# Predictions of a model fitted to DFT

a triclinic Dy4Sn3O12(212) slab (P-1) was studied in ML-DFT (r2SCAN), where its surface energy γ equals 1.18 J m⁻².

Within ML-DFT (r2SCAN), monoclinic Nb9V3Zn4S24 (P21/m) is found to have a shear modulus of 40.5 GPa.

4H-SiC(0001) covered by Hf2Pd was studied in ML-DFT (r2SCAN), where its energy per unit interface area equals 1.23 J m⁻².

Within ML-r2SCAN+rVV10, monoclinic In5Se (C2/m) is found to have an estimated VBM–CBM gap of 0.00 eV.

triclinic C21H14N4 (P-1) was studied in ML-r2SCAN+rVV10, where its K0 equals 12.4 GPa.

Within ML-r2SCAN+rVV10 with HSE06 band edges, a fluorite-type PtIn2(110) contact on ZnBr2(0001) (P63mc) [4H polytype], fit 2 (remark: this method failed a lab check) is found to have an n-type barrier height of 0.70 eV.

a V3Os/SiO2 gate stack was studied in ML-DFT (r2SCAN) (remark: a learned potential made the glass), where its work per unit area to separate the interface without relaxation equals 2.15 J m⁻².

cubic SbB3O6 (Pa-3) was studied in ML-DFT (r2SCAN), where its K0 equals 10.6 GPa.

Within ML-HSE06 with spin–orbit coupling, the Cd0.625Zn0.375Se–In0.25Al0.4375Ga0.3125As0.8125P0.1875 heterointerface, coherently strained to (001)-oriented InP (remark: this method failed a lab check) is found to have a conduction-band edge of In0.25Al0.4375Ga0.3125As0.8125P0.1875 above that of Zn0.375Cd0.625Se of 0.49 eV.

Within ML-HSE06 with spin-orbit coupling where it matters, over all directions, orthorhombic BaC2 (Cmce) is found to have an effective mass of electrons of 0.56 mₑ.

Within an ML model of a learned potential, Ge0.35Se0.65 glass is found to have a mass per unit volume of 4.05 g/cm³.

Within ML-DFT (r2SCAN), a cubic TiPd2As(331) slab (Fm-3m) is found to have a work function φ of 4.66 eV.